{"formula": "Li2KPaF8", "sg": "I-4m2", "xc": "ML-HSE06 hybrid DFT", "predicted smallest valence-to-conduction band separation at the same k-point [eV]": 6.60}
{"formula": "Mg6Bi3Sb", "sg": "Cmc21", "xc": "ML-HSE06 hybrid DFT", "predicted smallest valence-to-conduction band separation at the same k-point [eV]": 0.84}
{"formula": "Sn2BrF3", "sg": "Cmcm", "xc": "ML-HSE06 hybrid DFT", "predicted smallest valence-to-conduction band separation at the same k-point [eV]": 3.81}
{"formula": "RbMgAlSb2", "sg": "C2/m", "xc": "ML-r2SCAN+rVV10", "predicted smallest valence-to-conduction band separation at the same k-point [eV]": 1.13}
{"formula": "RaAg2HgF6", "sg": "Cmmm", "xc": "ML-HSE06 hybrid DFT", "predicted smallest valence-to-conduction band separation at the same k-point [eV]": 2.53}
{"formula": "C13H14N2O5S", "sg": "P-1", "xc": "ML-HSE06 hybrid DFT", "predicted smallest valence-to-conduction band separation at the same k-point [eV]": 3.12}
{"formula": "SrZrSi2O7", "sg": "C2", "xc": "ML-HSE06 hybrid DFT", "predicted smallest valence-to-conduction band separation at the same k-point [eV]": 6.57}
{"formula": "In2As2S6", "sg": "Pc", "xc": "ML-HSE06 hybrid DFT", "predicted smallest valence-to-conduction band separation at the same k-point [eV]": 1.98}
{"formula": "LiInO3", "sg": "Cmcm", "xc": "ML-r2SCAN+U", "predicted smallest valence-to-conduction band separation at the same k-point [eV]": 2.37}
{"formula": "Li3Ca2BiO6", "sg": "Fddd", "xc": "ML-HSE06 hybrid DFT", "predicted smallest valence-to-conduction band separation at the same k-point [eV]": 3.66}
{"formula": "KV3Mo2O14", "sg": "P1", "xc": "ML-HSE06 hybrid DFT", "predicted smallest valence-to-conduction band separation at the same k-point [eV]": 3.24}
{"formula": "Y2Cr3O12", "sg": "C2/c", "xc": "ML-HSE06 hybrid DFT", "predicted smallest valence-to-conduction band separation at the same k-point [eV]": 3.50}
{"formula": "Na3Cu2RuO6", "sg": "C2/m", "xc": "ML-HSE06 hybrid DFT", "predicted smallest valence-to-conduction band separation at the same k-point [eV]": 2.51}
{"formula": "SrBiCrIrO6", "sg": "P21", "xc": "ML-r2SCAN+U", "predicted smallest valence-to-conduction band separation at the same k-point [eV]": 0.48}
{"formula": "Ag2Cr2SnS6", "sg": "C2/m", "xc": "ML-r2SCAN meta-GGA", "predicted smallest valence-to-conduction band separation at the same k-point [eV]": 1.70}
{"formula": "K3AlGa4O9", "sg": "P63/m", "xc": "ML-HSE06 hybrid DFT", "predicted smallest valence-to-conduction band separation at the same k-point [eV]": 4.94}
{"formula": "Cs2TiI2Br4", "sg": "I4/mmm", "xc": "ML-HSE06 hybrid DFT", "predicted smallest valence-to-conduction band separation at the same k-point [eV]": 2.16}
{"formula": "Ba2CeS4", "sg": "I4/mmm", "xc": "ML-r2SCAN+rVV10", "predicted smallest valence-to-conduction band separation at the same k-point [eV]": 1.24}
{"formula": "Sr3Sn2O7", "sg": "Cmc21", "xc": "ML-HSE06 hybrid DFT", "predicted smallest valence-to-conduction band separation at the same k-point [eV]": 4.38}
{"formula": "AgPS2", "sg": "Pnma", "xc": "ML-HSE06+D3", "predicted smallest valence-to-conduction band separation at the same k-point [eV]": 2.37}
{"formula": "Ba4IrNiO8", "sg": "Cmmm", "xc": "ML-r2SCAN+U", "predicted smallest valence-to-conduction band separation at the same k-point [eV]": 0.85}
{"formula": "C4H5N3", "sg": "C2/c", "xc": "ML-r2SCAN+rVV10", "predicted smallest valence-to-conduction band separation at the same k-point [eV]": 3.14}
{"formula": "Na3SrRa2BiSb2", "sg": "Amm2", "xc": "ML-HSE06 hybrid DFT", "predicted smallest valence-to-conduction band separation at the same k-point [eV]": 1.29}
{"formula": "RbCrO2", "sg": "R-3m", "xc": "ML-HSE06 hybrid DFT", "predicted smallest valence-to-conduction band separation at the same k-point [eV]": 4.49}